| formula | theory | remark | separation work [J/m²] |
|---|---|---|---|
| tetragonal Li$_{2}$CN$_{2}$(101) grown on monoclinic Ag$_{2}$ZnSiS$_{4}$(010) | ML-r2SCAN+rVV10 | this method failed a lab check | 0.5 |
| Pm-3n V3Sn(110) on R3m MoS2(0001) | ML-r2SCAN+rVV10 | this method failed a lab check | 2.6 |
| rhombohedral KLaO$_{2}$(10$\bar{1}$4) grown on cubic ZnTe(100), coincidence cell 2 | ML-r2SCAN+rVV10 | this method failed a lab check | 0.8 |
| P4/mmm TiAl(110) on Cmcm BaPdS2(110) | ML-r2SCAN+rVV10 | this method failed a lab check | 2.1 |